Just to confirm, the room-temperature ML-estimated band gap of Ba4Zn3Fe4GeO15 is 2.36 eV.
Quick answer: Nb₂Fe₃O₈ has a room-temperature ML-estimated band-gap energy of 1.65 eV.